crystal & space group & system & method & remark & result \\
\hline
apatite Ca₅P₃O₁₂F(0001) covered by cubic PrB₆(111) & - & - & ML-r²SCAN+rVV10 with HSE06 band edges & this method failed a lab check; 4f levels left out & n-SBH 3.10 eV \\
Ca₂HfO₁₂Ta₂W & P3 & - & ML-HSE06 & - & static relative permittivity 18.6 \\
amorphous As22Sb18Se60 & - & - & an ML model of a learned potential & - & mass density (ρ) 4.68 g/cc \\
NiSi2 on AlGaN2(000-1) & - & - & ML-r2SCAN & - & interfacial energy per unit area (γ_int) 1.14 J m⁻² \\
As₃Ga₄P & P-43m & C replacing As & ML-HSE06 & further charges may be stable & (0/-1) thermodynamic transition level above the valence band edge 0.04 eV \\
tungsten telluride (W₂Te) & P3₂21 & - & ML-r2SCAN & - & compression modulus 58 GPa \\
ZrO₂-SiO₂-B₂O₃-SrO glass (27 mol% SiO₂, 8.1 mol% B₂O₃ and 7.6 mol% SrO, balance ZrO₂) & - & - & ML-r²SCAN with HSE06's shift & a learned potential made the glass; this method failed a lab check & estimated optical band gap (Tauc) 5.42 eV \\
YSc2In3Co3 & P4/mmm & (105) surface & ML-r2SCAN & - & work function φ 3.92 eV \\